At the ML-r²SCAN level, the neutral V_Ni defect in Ba6Ni2Sb (Immm) (at the Ni-rich extreme) shows a net moment change of 0.0 Bohr magnetons.

According to ML-r²SCAN, Mg2Rh3Al5 (C2/c) has a mean atomic volume of 16 Å³/atom.

According to ML-r²SCAN, LiGaMo2O8 (P-3m1) has a m* of holes parallel to the (001) plane of 2.4 m_e.

At the ML-r²SCAN level, CdIn4As4S (R3m) shows an electron effective mass in the ab plane of 0.04 m_e.